Output of a DFT surrogate for real and hypothetical materials (not first-principles results)

With ML-r2SCAN and r2SCAN+rVV10, we obtain for KScTe2 in R-3m an ε(0) of 13.7.
With ML-DFT-HSE06, we obtain for Sc14AuSe3S13 in Cmm2 a predicted band gap of 0.00 eV.